Estimates, from a fitted model

# ML-estimated forbidden gap [eV]; ML-estimated enthalpy of formation ΔH_f [eV/atom]; ML-estimated Young's modulus [gigapascals]; ML-estimated Debye θ [kelvin]
Cs2RbLaCl6 (cesium rubidium lanthanum chloride): 6.59 -2.45 18.8 147
Ga0.5In1.5SnSiS6: 2.32 -0.72 43.6 232
Rb1.54Cu0.21Ti7.79O16: 2.94 -3.18 166 523
Rb2Se0.18S0.82I6: 1.52 -0.70 15.0 108
N2H8C0.01Sn0.99Cl6: 4.12 -0.75 17.0 226
Ba0.25Cd0.75S: 2.59 -1.16 54 223
GeTe0.4O0.6: 0.98 -0.77 42.7 214
B0.49NSc0.51: 3.20 -1.46 213 678